Estimated by a model fitted to DFT

compound  symmetry  case  theory  remark  result
rutile SnO2  -  Ca occupying one Sn site with Sr on the Sn sublattice as its nearest neighbour  ML-predicted HSE06  -  pair binding energy at total charge -4 -1.56 eV
sapphire (Al2O3)  -  C_Al substitution paired with Li at an Al site  ML-HSE06  -  binding energy (positive if they attract) (C_Al(+1) + Li_Al(-1) → C_Al–Li_Al(0)) 1.65 eV
β-Si3N4  -  O_N-Y_Si complex  estimated HSE06  shallow levels aren't counted  0/-2 level below the conduction band minimum 1.07 eV
beta-Ga2O3  -  complex of substitutional hafnium on the gallium sublattice and a silicon atom occupying a gallium site  estimated HSE06  -  binding energy for all-neutral constituents -0.28 eV
wurtzite AlN  -  nearest-neighbour configuration of Ta occupying one Al site and substitutional Zn on the Al site  surrogate HSE06  shallow levels aren't counted  ε(+1/0) − E_V 4.08 eV
wurtzite GaN  -  first-neighbour pair formed by a single Zn atom replacing Ga and the Ge_Ga substitutional defect  ML-estimated HSE06  -  binding energy of the neutral pair 3.38 eV
HfO2  Pca21  single Al atom replacing Hf in the first coordination shell of the P_O substitutional defect  ML-predicted HSE06  -  binding energy (positive if they attract) (Fermi level at the host's own trapped hole's level) 2.61 eV
bixbyite In2O3  -  Al_In substitutional defect in the first coordination shell of N at an interstitial site  ML-predicted HSE06  -  binding energy of the complex formed via Al_In(0) + N_i(+2) → Al_In–N_i(+2) 0.77 eV
4H-SiC  P63mc  V_C-F_i pair  estimated HSE06  shallow levels aren't counted  transition level above valence band (0/-1) 2.34 eV
zinc-blende GaSb  -  first-neighbour pair formed by Lu substituting for Ga and Ga occupying one Sb site  ML-predicted HSE06  -  complex binding energy with E_F at the conduction band's bottom 0.17 eV
zinc-blende GaAs  -  Cl interstitial directly beside the Ti-on-Ga substitution  ML-predicted HSE06  -  binding energy (positive if they attract) (Fermi level at mid-gap) 0.78 eV
anatase TiO2  -  Te on O's site next to interstitial Li  ML-predicted HSE06  -  binding energy in the neutral charge state 0.1 eV